Approximate values from a learned model:

We ran ML-r2SCAN meta-GGA on BiMg₂O₆Pa (space group No. 62) and found that its optical permittivity ε_opt is 4.40. We ran ML-HSE06, on the structure from r²SCAN+U on Ca₄Co₃NiO₂₄Si₈ (space group No. 1) and found that its high-frequency dielectric constant (HSE06) is 3.00. We ran ML-r2SCAN meta-GGA on NaO₈Ta₃ (space group No. 72) and found that its optical permittivity ε_opt is 5.20. We ran ML-HSE06 hybrid DFT on CaLa2Si2O8 (space group P21/c) and found that its optical permittivity ε_opt is 3.21. When Al₃GaSb₄ (space group No. 215) is calculated with ML-r2SCAN meta-GGA, the optical permittivity ε_opt is 11.4. We ran ML-r²SCAN+U and HSE06 on AuF₆Zn (space group No. 148) and found that its optical permittivity ε_opt is 3.33. When BaNa2SnTe3Se (space group P1) is calculated with ML-r²SCAN and r²SCAN+rVV10, the optical permittivity ε_opt is 6.08. We ran ML-r2SCAN meta-GGA on BaZr(GaO3)2 (space group R-3) and found that its clamped-ion permittivity ε_∞ computed with the r2SCAN functional is 3.51.